Estimated by a model fitted to DFT

* Zr₃AlN(001) (Cmcm) deposited on Zr(0001) (P6₃/mmc): ML-estimated r2SCAN+rVV10 ideal work of separation 3.61 J/m^2
* CaSnO₃(010) (Pnma) deposited on LaScO₃(100) (Pnma): ML-estimated r2SCAN+rVV10 ideal work of separation 1.46 J/m^2
* NbRh₃(100) (Pm3̄m) deposited on LiGa(100) (Fd3̄m): ML-estimated r2SCAN+rVV10 ideal work of separation 3.5 J/m^2
* NbSe₃(001) (P2₁/m) deposited on YNi₂(110) (Fd3̄m): ML-estimated r2SCAN+rVV10 ideal work of separation 2.48 J/m^2
* RuAl(110) (Pm3̄m) deposited on Nb₃Pt(110) (Pm3̄n): ML-estimated r2SCAN+rVV10 ideal work of separation 4.71 J/m^2
* RuO₂(101) (P4₂/mnm) deposited on CaCd₂P₂(101̄1) (P3̄m1): ML-estimated r2SCAN+rVV10 (remark: this method failed a lab check: work of separation) ideal work of separation 1.25 J/m^2
* Fm-3m HfN(100) on Pmmn CuTe(001): ML-estimated r2SCAN+rVV10 ideal work of separation 1.43 J/m^2
* Ga(111) (Cmce) deposited on WN(101̄2) (P6̄m2): ML-estimated r2SCAN+rVV10 ideal work of separation 3.32 J/m^2